Surrogate-model predictions for materials that may not exist (not first-principles results)

When tetragonal Mn2YSr2B7 [P4/mmm] is calculated with ML-r2SCAN, the site magnetic moment (max.) is 2.47 μ_B. We ran ML-r2SCAN+U+rVV10 on orthorhombic MoMn3TeO8 [P21212] and found that its site magnetic moment (max.) is 4.1 μ_B.